Estimated by a model fitted to DFT

YF3 [Pnma], Co migration by the interstitial mechanism, orthorhombic, charge 0 by ML-estimated DFT-r2SCAN → migration barrier 0.78 eV
carborundum [P6$_{3}$mc], vanadium hopping between interstitial positions, 4H, q=-1 by ML-estimated DFT-HSE06 → migration barrier 2.86 eV